- Dy2GeO5 (C2/c): ML-PBE0 ε∞ 3.23
- C18H20N2 (P21/c): ML-DFT (r2SCAN) ε_elec from r2SCAN 2.93
- Ba3Ni2O9Se (R3m): ML-r²SCAN+U and HSE06 ε∞ 4.66
- CaN2Ti (P4/nmm): ML-DFT (r2SCAN) ε_elec from r2SCAN 7.32
- Sr2Ca2Sn3Ge3Se16 (R-3m): ML-DFT (r2SCAN) ε_elec from r2SCAN 7.13
- CoFeNiO4 (P4122): ML-hybrid DFT (HSE06) ε∞ 5.36
- CaLa2O7Y2 (C2/m): ML-DFT (r2SCAN) ε∞ 4.06
- Co2Mn3MoO12Sr (Pc): ML-r²SCAN+U ε∞ 6.89